The numbers that follow are not calculations or measurements: all are machine-learned estimates of what the specified method would give. Some random noise has been added.

Method: ML-predicted HSE06; property: defect binding energy (pair and separate parts all uncharged, positive means bound); structure: a single N interstitial and the Fe_i defect on neighbouring sites in bulk hexagonal BN; value: 3.6 eV.
Note that the ML-predicted HSE06 pair binding energy (neutral charge states, negative if unbound) for F at an interstitial site paired with B at a site normally held by In at nearest-neighbour distance in crystalline InGaZnO4, with Ga and Zn ordered in rows is 2.0 eV.
For a system consisting of substitutional As on the La site directly beside the S interstitial in hexagonal La2O3, the ML-predicted HSE06 defect-pair binding energy (all species neutral, positive for attraction) is about 4.2 eV.
Density functional theory with ML-predicted HSE06 puts the defect-defect binding energy for the nearest-neighbour configuration of the Li interstitial and Bi substituting for O in GeO2 (P42/mnm) (remark: all defects neutral) at 1.0 eV.
If ML-predicted HSE06 is used for a single Ta interstitial with an extra F atom between lattice sites as its nearest neighbour in zinc-blende ZnS, the resulting complex binding energy (sum of the two neutral formation energies minus that of the neutral pair) is 3.6 eV.
We report the ML-predicted HSE06 pair stabilization energy (energy saved by combining two neutral defects into a neutral complex) for an extra Al atom between lattice sites and Y at a site normally held by Zn in adjacent positions in the ZnTe (F-43m) lattice as 1.0 eV.
If ML-predicted HSE06 is used for the nearest-neighbour configuration of one F atom in place of a host Se atom and the Hf interstitial in WSe2 (P63/mmc) (remark: all defects neutral), the resulting pairwise binding energy is about 2.3 eV.
The value we adopt for the ML-predicted HSE06 pair stabilization energy (energy saved by combining two neutral defects into a neutral complex) of bulk hexagonal BN in which the N vacancy has captured an extra Sc atom between lattice sites is 3.4 eV.
Here the binding energy (separated minus paired, all defects neutral) for F at an interstitial site immediately neighbouring one Na atom in place of a host Mo atom in bulk 2H-MoS2 is given by ML-predicted HSE06 as 1.1 eV.
If you need the defect-pair binding energy (all species neutral, positive for attraction) for the S_i defect with an extra Ti atom between lattice sites as its nearest neighbour in zinc-blende GaAs, ML-predicted HSE06 gives 1.12 eV.
Based on ML-predicted HSE06, the pair stabilization energy (energy saved by combining two neutral defects into a neutral complex) for the first-neighbour pair formed by F occupying one O site and In occupying one Sc site in bixbyite Sc2O3 is estimated at about 1.00 eV.
Next is a single La vacancy immediately neighbouring the Nb-on-La substitution in hexagonal La2O3, where ML-predicted HSE06 puts the pairing energy (isolated neutral defects minus neutral pair, positive if bound) at 4.59 eV.
When the first-neighbour pair formed by Mn at a site normally held by Ce and the As-on-O substitution in fluorite CeO2 is treated with ML-predicted HSE06, the pairing energy (isolated neutral defects minus neutral pair, positive if bound) is 3.82 eV.
Checked the ML-predicted HSE06 binding energy (drop in energy from two distant neutral defects to one neutral pair) for an extra Zr atom between lattice sites adjacent to Fe at a site normally held by Sc in bixbyite Sc2O3 and got 4.9 eV.
What does ML-predicted HSE06 give for the pair dissociation energy (energy needed to split the neutral pair into isolated neutral defects) of fluorite CaF2 with the F interstitial sitting right next to one Co atom in an interstitial position? 6.07 eV.
Modelling a complex of the Sb_Mo substitutional defect and an added Hf atom on top of the layer at nearest-neighbour separation in monolayer MoS2 with ML-predicted HSE06, one finds that the pair binding strength (energy by which the neutral pair lies below its separate neutral constituents) is 5.3 eV.
Entry for Cl occupying one O site next to Co on the Al sublattice in α-Al2O3: ML-predicted HSE06 defect-pair binding energy (all species neutral, positive for attraction) = about 1.9 eV.
